The room-temperature ML-estimated melting point of MnNa2SiSe4 is 1265 K.

The room-temperature ML-estimated melting point of Pt2Hg5 is 923 K.

The room-temperature ML-estimated melting point of Cu1.92O0.78N0.12P0.18 is 1307 K.

The room-temperature ML-estimated melting point of Cs4CdBr6 (cesium cadmium bromide) is 910 K.